Surrogate-model predictions

| crystal | theory | remark | interfacial work of separation [J/m²] |
|---|---|---|---|
| monoclinic SrNb₂O₆ (101) on a rhombohedral UO₂F₂ (0001) substrate | surrogate r²SCAN+rVV10 | - | 0.43 |
| t-ZrO₂ (101) on a monoclinic AlNbO₄ (001) substrate | surrogate r²SCAN+rVV10 | - | 1.99 |
| TaN (112̄0) (P6̄m2) on a trigonal Ce₂N₂Se (011̄1) substrate | surrogate r²SCAN+rVV10 | this method failed a lab check: work of separation | 2.2 |
| full-Heusler Co₂FeAl (111) on a trigonal SrMg₂Sb₂ (0001) substrate | surrogate r²SCAN+rVV10 | this method failed a lab check: work of separation | 2.2 |
| body-centered cubic Li (111) on a monoclinic MoO₂ (101̄) substrate | surrogate r²SCAN+rVV10 | - | 2.66 |
| cubic Rb₂SnCl₆ (110) on an orthorhombic inverse perovskite Sr₃SiO (100) substrate | surrogate r²SCAN+rVV10 | - | 1.33 |
| hexagonal PtSb (101̄1) on a hexagonal BN (0001) substrate | surrogate r²SCAN+rVV10 | this method failed a lab check: work of separation | 0.39 |
| La (001)/Co2Si-structured Ni₂Si (210) interface | surrogate r²SCAN+rVV10 | this method has passed no lab check, and failed one on pairs that react | 2.9 |